# Learned estimates of DFT results

ML-r2SCAN+rVV10 with HSE06 band edges gives F-43m SiC(110)/Fm-3m SrCl2(111) a band offset VBM(film) − VBM(substrate) of 2.36 eV.

ML-r2SCAN+rVV10 with HSE06 band edges gives Fm-3m K2S(110) on P63/mmc MoTe2(0001) a band offset VBM(film) − VBM(substrate) of -0.15 eV.

ML-r2SCAN+rVV10 with HSE06 band edges gives P-3m1 Nd2O2S(01-11)/F-43m GaAs(110), coincidence cell 2 (remark: 4f levels left out) a band offset VBM(film) − VBM(substrate) of -1.80 eV.

ML-r2SCAN+rVV10 with HSE06 band edges gives P63mc ZnO(10-10)/Fd-3m Ge(111), coincidence cell 3 a band offset VBM(film) − VBM(substrate) of -2.44 eV.

ML-r2SCAN+rVV10 with HSE06 band edges predicts that F-43m GaP(100)/P2/c MgWO4(110) has a band offset VBM(film) − VBM(substrate) of 3.86 eV.

ML-r2SCAN+rVV10 with HSE06 band edges gives P21/c Ba2TiO4(001)/Pmc21 ScAlN2(100) [wurtzite (11-20)] a band offset VBM(film) − VBM(substrate) of -1.82 eV.

ML-r2SCAN+rVV10 with HSE06 band edges gives P-43m Cu3TaTe4(110)/Fm-3m Cs2PtCl6(110) a band offset VBM(film) − VBM(substrate) of 2.50 eV.

ML-r2SCAN+rVV10 with HSE06 band edges gives R-3m MgB9N(10-11)/P3221 SiO2(10-11), coincidence cell 2 a band offset VBM(film) − VBM(substrate) of 3.88 eV.

ML-r2SCAN+rVV10 with HSE06 band edges gives R-3m CaCN2(01-12)/Fm-3m CeO2(110) a band offset VBM(film) − VBM(substrate) of 1.43 eV.

ML-r2SCAN+rVV10 with HSE06 band edges predicts that I4mm BaSrTi2O6(100) [perovskite (110)]/P42/m PdS(100) has a band offset VBM(film) − VBM(substrate) of -1.90 eV.

ML-r2SCAN+rVV10 with HSE06 band edges predicts that Fm-3m PbS(100)/F-43m BeSe(110) has a band offset VBM(film) − VBM(substrate) of 1.26 eV.

ML-r2SCAN+rVV10 with HSE06 band edges gives R-3m CuAlO2(01-12) on F-43m InP(110), fit 2 a band offset VBM(film) − VBM(substrate) of -0.54 eV.

ML-r2SCAN+rVV10 with HSE06 band edges gives R-3c Ga2O3(01-12) on Pnma PbBr2(101) a band offset VBM(film) − VBM(substrate) of -1.01 eV.

ML-r2SCAN+rVV10 with HSE06 band edges predicts that I-42d CaGeN2(001)/P2/c InNbO4(11-1) has a band offset VBM(film) − VBM(substrate) of 2.10 eV.

ML-r2SCAN+rVV10 with HSE06 band edges predicts that P-4m2 AlInP2(100) [zincblende (110)] on Pnma NaMgF3(001) has a band offset VBM(film) − VBM(substrate) of 5.99 eV.

ML-r2SCAN+rVV10 with HSE06 band edges predicts that I4/mmm SnF4(001)/R-3m NiCl2(0001) has a band offset VBM(film) − VBM(substrate) of -4.07 eV.